Estimated by a model fitted to DFT

| Formula | Functional | Remark | Work of separation per unit area [J m-2] |
|---|---|---|---|
| Pmmn Ag3Sn(100) on I4/mmm OsAl2(001) | ML-r²SCAN+rVV10 | this method failed a lab check: work of separation | 2.16 |